TiVNi₂Rh₄ (space group P6/mmm, hexagonal)
functional: ML-DFT-r2SCAN
formation energy per atom including spin-orbit coupling: -0.4 eV per atom